At the ML-r2SCAN level, hexagonal La2Mn3Zn17Ga6Au9 (P63/mcm) shows an ω_p of 3.20 eV.